Surrogate-model predictions

{"compound": "ferroelectric orthorhombic hafnia", "system": "Cu_i-W_Hf complex", "method": "ML-DFT-HSE06", "remark": "shallow levels aren't counted", "E(3+/2+) - E_VBM [eV]": 2.87}
{"compound": "4H-silicon carbide", "system": "Mg_C-Be_Si complex", "method": "estimated DFT-HSE06", "remark": "shallow levels aren't counted", "E(2+/+) - E_VBM [eV]": 0.57}
{"compound": "alpha-aluminum oxide", "system": "C_i-Zn_Al complex", "method": "estimated DFT-HSE06", "remark": "shallow levels aren't counted", "E(−/2−) - E_VBM [eV]": 5.61}